Surrogate-model predictions

ML-r²SCAN+rVV10 gives the dysprosium oxytelluride (103)/SiGe(110) interface a work of separation of 1.26 J/m².